formula; space group; theory; lateral contraction ratio ν
Ge1 Mg1 Ni1 P1; P21/m; ML-r2SCAN meta-GGA; 0.312
Ga7 Mn6 Ta5 Y3 Zn6; P4/mmm; ML-r2SCAN meta-GGA; 0.248
Ca3 F4 Sr3 Ti4; Pnma; ML-r2SCAN meta-GGA; 0.252
Ge2 Lu1 Nb1 Sb2; P4mm; ML-r2SCAN meta-GGA; 0.208